Crystal & Symmetry & Theory & Result \\
\hline
Tl3ZrO & Pm-3m & ML-r2SCAN+rVV10 & Drude plasma energy ħΩ_p 4.96 eV \\
trigonal ZnFe2 & P-3m1, no. 164 & ML-r2SCAN+rVV10 & Drude plasma energy ħΩ_p 6.64 eV \\
hexagonal V3As4 & P6_3/m, no. 176 & ML-r2SCAN & Drude plasma energy ħΩ_p 1.50 eV \\
tetragonal RuCa3O5 & P4/mbm, no. 127 & ML-r2SCAN+rVV10 & Drude plasma energy ħΩ_p 1.47 eV \\
rhombohedral SnPt2Li6 & R-3m, no. 166 & ML-r2SCAN & Drude plasma energy ħΩ_p 4.69 eV \\
SrGaGe & P-6m2 & ML-r2SCAN & Drude plasma frequency calculated with r2SCAN 4.10 eV \\
hexagonal CuErGe & P6_3mc, no. 186 & ML-r2SCAN & Drude plasma energy ħΩ_p 2.05 eV \\
orthorhombic Al3ReTi2 & Cmmm, no. 65 & ML-r2SCAN & Drude plasma energy ħΩ_p 3.92 eV \\
Ti13Ir8Al9 & R3m & ML-r2SCAN & Drude plasma energy ħΩ_p 1.06 eV \\
tetragonal Ir2V5Ta & P-4m2, no. 115 & ML-r2SCAN & Drude plasma energy ħΩ_p 3.91 eV \\
TiMo5Ga2 & P-4m2 & ML-r2SCAN & Drude plasma energy ħΩ_p 3.22 eV \\
orthorhombic Ti2ScC2N & Cmce, no. 64 & ML-r2SCAN & Drude plasma energy ħΩ_p 2.97 eV \\